Values estimated by a neural network for possibly hypothetical materials.

When orthorhombic SrTa2O6(100) on top of tetragonal CuInS2(110) is calculated with ML-r²SCAN+rVV10, the interface dipole is -1.46 eV. When P63/mmc La(0001) on Cmcm CaSO4(010) is calculated with ML-r²SCAN+rVV10, the interface dipole is 1.06 eV. When Fm-3m Ag(111) on P213 RuGe(100) is calculated with ML-r²SCAN+rVV10, the interface dipole is -0.08 eV. We ran ML-r²SCAN+rVV10 on Fm-3m Pt(111) on Fm-3m LiH(100) and found that its interface dipole is 3.32 eV. We ran ML-r²SCAN+rVV10 on F-43m ZnS(100) on Fd-3m Si(111), fit 2 and found that its interface dipole is 0.35 eV. When cubic LiZn(111) on top of cubic GaSb(100) is calculated with ML-r²SCAN+rVV10, the interface dipole is -1.53 eV. We ran ML-r²SCAN+rVV10 on cubic NbN(100) on top of cubic TbN(100) and found that its interface dipole is 0.34 eV. When cubic Ir(111) on top of cubic TmN(100) is calculated with ML-r²SCAN+rVV10, the interface dipole is 2.43 eV. We ran ML-r²SCAN+rVV10 on rhombohedral InGaZnO4(11-20) on top of rhombohedral CuInO2(01-12) and found that its interface dipole is -0.06 eV. We ran ML-r²SCAN+rVV10 on orthorhombic Pb2OClF(010) on top of cubic InAs(110) and found that its interface dipole is -0.24 eV. When cubic Mg3NF3(100) on top of trigonal MgI2(0001) is calculated with ML-r²SCAN+rVV10, the interface dipole is 0.11 eV. We ran ML-r²SCAN+rVV10 on cubic MgO(100) on top of tetragonal SrO2(001), lattice match 2 and found that its interface dipole is 0.04 eV. We ran ML-r²SCAN+rVV10 on cubic BeSe(100) on top of cubic ZrOS(110) and found that its interface dipole is 0.81 eV. We ran ML-r²SCAN+rVV10 on triclinic HfZrO4(001) [baddeleyite (001)] on top of rhombohedral InSe(0001) and found that its interface dipole is 0.29 eV. We ran ML-r²SCAN+rVV10 on orthorhombic YGe3(010) on top of orthorhombic Ca2SnO4(101) and found that its interface dipole is 0.59 eV. When orthorhombic CuTe(001) on top of rhombohedral RbDyO2(10-14) is calculated with ML-r²SCAN+rVV10, the interface dipole is 0.88 eV.